Estimates for ideal, clean interfaces

the In(001)/Hf3Al3C5(0001) interface was studied in ML-estimated r2SCAN+rVV10, where its interface separation energy equals 1.87 J/m².
Within ML-estimated r2SCAN+rVV10, the La2TiO5(001)/orthorhombic CaSnO3(100) interface is found to have an interface separation energy of 1.66 J/m².
the cubic TaN(100)/TiAl(110) interface was studied in ML-estimated r2SCAN+rVV10, where its interface separation energy equals 2.66 J/m².
P63/mmc Nb2AlC(10-10) on P42/nmc HfO2(101) was studied in ML-estimated r2SCAN+rVV10 (remark: this method failed a lab check: work of separation), where its interface separation energy equals 1.27 J/m².
the cubic GeTe(110)/MnO2(100) interface was studied in ML-estimated r2SCAN+rVV10, where its interface separation energy equals 1.06 J/m².
Within ML-estimated r2SCAN+rVV10, the Bi4Se3(0001)/Mg(0001) interface is found to have an interface separation energy of 0.59 J/m².
Within ML-estimated r2SCAN+rVV10, the SiO2(101) [P4_12_12]/Ge2Sb2Te5(0001) interface is found to have an interface separation energy of 0.68 J/m².
the YH2(111)/Ru7B3(0001) interface was studied in ML-estimated r2SCAN+rVV10, where its interface separation energy equals 3.55 J/m².
Within ML-estimated r2SCAN+rVV10, the V3Sb(110)/PbSe(110) interface (remark: this method failed a lab check: work of separation) is found to have an interface separation energy of 2.72 J/m².
Within ML-estimated r2SCAN+rVV10, the Co2FeAl(111)/TaB2(0001) interface is found to have an interface separation energy of 4.83 J/m².
Within ML-estimated r2SCAN+rVV10, the Y3Ge4(001)/Cu3NbS4(110) interface (remark: this method failed a lab check: work of separation) is found to have an interface separation energy of 1.55 J/m².
I-42d ZnSnAs2(110) on R-3m KNdS2(0001) was studied in ML-estimated r2SCAN+rVV10, where its interface separation energy equals 0.28 J/m².
Within ML-estimated r2SCAN+rVV10, the LaCd(100)/BaTe(100) interface (remark: this method failed a lab check: work of separation) is found to have an interface separation energy of 0.77 J/m².
the TiRu(110)/MoSi2(101) interface was studied in ML-estimated r2SCAN+rVV10, where its interface separation energy equals 4.69 J/m².
the Nb3Sn(100)/Ti9Se2(100) interface was studied in ML-estimated r2SCAN+rVV10, where its interface separation energy equals 3.86 J/m².
Within ML-estimated r2SCAN+rVV10, the AlInAs2(001) [zincblende (100)]/ZnAl2Te4(100) interface is found to have an interface separation energy of 0.41 J/m².
R-3m TlBiTe2(0001) on P63mc PbI2(0001) [4H polytype] was studied in ML-estimated r2SCAN+rVV10, where its interface separation energy equals 0.23 J/m².
Within ML-estimated r2SCAN+rVV10, the Nb3Pt(110)/Ar(110) interface (remark: this method failed a lab check: work of separation) is found to have an interface separation energy of 0.29 J/m².
Within ML-estimated r2SCAN+rVV10, the NaBr(100)/SnO2(100) interface is found to have an interface separation energy of 0.29 J/m².
Within ML-estimated r2SCAN+rVV10, Fm-3m NaI(100) on Fm-3m PbSe(100) is found to have an interface separation energy of 0.47 J/m².
Within ML-estimated r2SCAN+rVV10, the ThRh3(110)/VN(100) interface is found to have an interface separation energy of 3.02 J/m².
P63/mmc Mo2GaC(0001) on P63/mmc Ti3SiC2(10-12) was studied in ML-estimated r2SCAN+rVV10, where its interface separation energy equals 4.86 J/m².
Within ML-estimated r2SCAN+rVV10, Fm-3m ErAs(100) on Pnma ZrPtGe(001) is found to have an interface separation energy of 2.03 J/m².
the NdHg(111)/ScGe2(010) interface was studied in ML-estimated r2SCAN+rVV10, where its interface separation energy equals 2.22 J/m².
Within ML-estimated r2SCAN+rVV10, the K(100)/SrZnF4(001) interface (remark: this method failed a lab check: work of separation) is found to have an interface separation energy of 0.39 J/m².
the ScAs(100)/BaSnO3(100) interface was studied in ML-estimated r2SCAN+rVV10 (remark: this method failed a lab check: work of separation), where its interface separation energy equals 1.46 J/m².
Within ML-estimated r2SCAN+rVV10, the Bi(0001)/β-NaFeO2-type LiGaO2(100) interface (remark: this method failed a lab check: a work of adhesion's change between two substrates) is found to have a work of interfacial separation per unit area of 0.62 J/m².
the CdCl2(0001)/La2SiO5(010) interface was studied in ML-estimated r2SCAN+rVV10, where its interface separation energy equals 0.37 J/m².
Within ML-estimated r2SCAN+rVV10, P63/mmc PtSb(10-10) on Cmc21 Bi2GeO5(100) (remark: this method failed a lab check: work of separation) is found to have an interface separation energy of 0.36 J/m².
I4/mmm WSi2(001) on I4/mcm Hf2Si(001) was studied in ML-estimated r2SCAN+rVV10, where its interface separation energy equals 4.55 J/m².
Within ML-estimated r2SCAN+rVV10, the Zn(0001)/PrHg(111) interface is found to have an interface separation energy of 1.75 J/m².
Within ML-estimated r2SCAN+rVV10, P4/mcc NbTe4(100) on Pnma Ni3B(001) is found to have an interface separation energy of 1.82 J/m².